- NbCuGe [I4/mmm], Ge migration by the vacancy mechanism, path: the easiest: ML-r2SCAN on a learned potential's paths diffusion energy barrier 1.01 eV
- Na2Si2O5 [P2/c, monoclinic], Na and Si on each other's sites, charge: 0: ML-r2SCAN site-exchange energy for two neighboring atoms 3.96 eV
- C12H25I3CuB4 [R3, rhombohedral]: ML-HSE06 estimated energy band gap 3.84 eV
- YPO4 [I4_1/amd, tetragonal], Nd(Y): ML-r2SCAN with HSE06 band edges (remark: further charges may be stable; 4f levels left out) charge-state transition level (0/−) referenced to the VBM 7.12 eV
- VAu14Sn [Cmmm, orthorhombic]: ML-r2SCAN incompressibility 141 GPa
- CrTeS4 [P2/m, monoclinic]: ML-HSE06 estimated energy band gap 0.21 eV
- CuAu (101) deposited on ZrSiO4 (100): ML-r2SCAN+rVV10 with HSE06 band edges n-type Schottky barrier height 2.21 eV
- Ti15WNb16 [Cm, monoclinic]: ML-r2SCAN ΔHf 0.05 eV atom⁻¹
- GdFeCo2 [P-62m, hexagonal]: ML-HSE06 estimated energy band gap 0.00 eV
- amorphous Al62Si34Y4 oxynitride with 32% N: an ML model of a learned potential mass density 2.99 g/cm^3
- Co2Si on Si(111), with segregated Al: ML-r2SCAN with HSE06 band edges (remark: this method failed a lab check) n-type Schottky barrier height 0.52 eV
- SrSn2Se3O [P6_3mc, hexagonal], for T = 300 K: ML-r2SCAN+rVV10 isotopically pure lattice thermal conductivity 1.85 W/mK
- amorphous Ge34Al8Te45Se13: ML-r2SCAN+D3 (remark: a learned potential made the glass) form. energy -0.09 eV atom⁻¹
- CoSn2 on 3C-SiC(110): ML-r2SCAN energy per unit interface area 2.05 J m-2
- amorphous Si21As42S18Se19: ML-HSE06 (remark: a learned potential made the glass) estimated electronic gap not counting tail states 2.33 eV
- orthorhombic Ca2Ge (100) on top of trigonal Li2CeP2 (0001): ML-r2SCAN+rVV10 with HSE06 band edges valence band discontinuity ΔEv (positive if higher in Ca2Ge) 1.16 eV